Mg5Nb2O10 (space group P21) by ML-r²SCAN+rVV10 -> bulk modulus 142 GPa
amorphous Ga16Al5Se60Te19 by an ML model of a learned potential -> density 4.66 g/cm³
Ba6Am3Ti3Nb12SbO30 (space group P4/mmm) by ML-DFT-r2SCAN -> predicted band gap 0.00 eV
C12H24B2F8TmNa5O21 (space group R32) by ML-r²SCAN+rVV10 -> hole mass 21.4 m_e
film of Pb3Be on a-SiO2 by ML-DFT-r2SCAN (remark: a learned potential made the glass; this method failed a lab check) -> effective work function 3.88 eV
Ag3GdGeO5 (space group R-3m) by ML-DFT-r2SCAN -> formation energy -1.50 eV/atom
KVOCl4 (space group Cmce) by ML-r²SCAN+rVV10 -> hole mass 2.93 m_e
AgBF4 (silver fluoroborate) (space group Pnma) by ML-r²SCAN+rVV10 -> shear modulus 11.2 GPa
Pu2Ta2S3O3 (space group Pca21) by ML-DFT-r2SCAN -> electronic permittivity by r2SCAN 11.7
Sr7GeN6 (space group Pbcn), terbium on the strontium site by ML-DFT-HSE06 (remark: further charges may be stable; 4f levels left out) -> transition level above valence band (+1/0) 2.20 eV
C12H14N6Ni (space group P-1) by ML-r²SCAN+rVV10 -> hole mass 6.2 m_e
ordered In0.25Ga0.75N (space group Cm), chromium on the gallium site by an ML model of the study of a defect (r²SCAN, against HSE06's band edges) (remark: further charges may be stable) -> defect's formation energy in mid-gap, under the growth that favours it 0.50 eV
CdS0.5625Te0.4375/Hg0.0625Cd0.9375Se0.875Te0.125 interface, coherently strained to (110)-oriented GaSb by ML-HSE06 + SOC (remark: this method failed a lab check) -> hole barrier from the first layer into the second 0.07 eV
Ta with Ti in solid solution (750 K) by ML-DFT-r2SCAN -> free energy of segregation to grain boundaries -0.40 eV
ZrSiS/single-layer MoSSe (Se side down) junction by ML-r²SCAN+rVV10 -> unrelaxed work of separation 0.30 J/m²
AlGa on amorphous SiO2 by ML-DFT-r2SCAN (remark: a learned potential made the glass; this method failed a lab check) -> effective work function 4.06 eV